Calculated results with some random noise added

rutile SnO2, In at a Sn site next to a V_O vacancy
functional: approximate HSE06
remark: at or just beyond a band edge in HSE06
charge transition level (+1/-1) below the conduction band minimum: -0.55 eV

HfZrO4 [Pc], Ta on Hf's site, an ordered alloy
functional: approximate HSE06
distance of the +1/0 level below the conduction band: 0.91 eV

4H-SiC, silicon at a carbon site paired with a carbon vacancy
functional: approximate HSE06
remark: Si_C–v_C(-2) can rearrange into a lower defect; Si_C–v_C can rearrange into a lower defect
charge transition level (-1/-2) below the conduction band minimum: 0.74 eV

alpha-quartz SiO2, substitutional P on the Si site and Ga at a site normally held by Si on neighbouring sites
functional: approximate HSE06
+1/0 thermodynamic level below the CBM: 7.03 eV